ML-HSE predicts that PtAs2O7 (space group No. 176) has a predicted band gap of 3.51 eV.
ML-HSE predicts that Be3GeAs2Se2 (space group No. 115) has a predicted band gap of 1.49 eV.
ML-HSE gives Zn2V2O7 (zinc pyrovanadate) (space group No. 2) a predicted band gap of 3.83 eV.
ML-HSE gives Nb3Al10O22 (space group Cmc21) a predicted band gap of 1.18 eV.
ML-HSE predicts that Ca2InRhSe5 (space group No. 36) has a predicted band gap of 1.49 eV.
ML-DD-RSH-CAM with spin-orbit coupling predicts that P2TeSe2 (space group No. 14) has a predicted band gap of 1.67 eV.
ML-HSE predicts that La6BiP2Te3 (space group No. 12) has a predicted band gap of 0.00 eV.
ML-DD-RSH-CAM with spin-orbit coupling predicts that Sr2ZnSiS5 (space group No. 4) has a predicted band gap of 4.51 eV.
an ML model of an optimally tuned hybrid with spin-orbit coupling gives Na4(SeS)(CO3) (space group No. 2) a predicted band gap of 4.59 eV.
ML-HSE gives Hf2ThSc2GeSe10 (space group No. 162) a predicted band gap of 1.55 eV.
ML-HSE gives FrMgGaF6 (space group No. 74) a predicted band gap of 7.96 eV.
ML-HSE predicts that BaB2C8 (space group No. 15) has a predicted band gap of 0.38 eV.
ML-HSE gives Cs2K3NaAg3Br6Cl3 (space group Imm2) a predicted band gap of 3.06 eV.
ML-HSE gives Na2LiTh2InCl12 (space group P-31c) a predicted band gap of 4.50 eV.
ML-PBE0 gives Na3Sr2SbO6 (space group No. 70) a predicted band gap of 4.92 eV.
ML-HSE06 with spin-orbit coupling predicts that Cu2GeTe3 (space group Pm) has a predicted band gap of 0.00 eV.
ML-DD-r2SCANH with spin-orbit coupling gives Ga2Si2O7 (space group P-1) a predicted band gap of 7.65 eV.
ML-HSE gives Sr2YNaSe5 (space group No. 36) a predicted band gap of 1.32 eV.
ML-HSE gives SrTm2Sc4Ge2O12 (space group No. 1) (remark: 4f levels left out) a predicted band gap of 3.65 eV.
ML-G0W0 with spin-orbit coupling predicts that Ag2HgBr2 (space group P-3m1) has a predicted band gap of 1.97 eV.
ML-HSE predicts that VHf2NbN4 (space group No. 10) has a predicted band gap of 0.00 eV.
ML-HSE predicts that K2Au2SnS4 (space group No. 2) has a predicted band gap of 2.80 eV.
ML-GW (G0W0@r2SCAN) gives LiErGe3Bi3Se5 (space group No. 12) (remark: 4f levels left out) a predicted band gap of 0.45 eV.
ML-HSE gives CsY(SO4)2 (space group No. 147) a predicted band gap of 7.56 eV.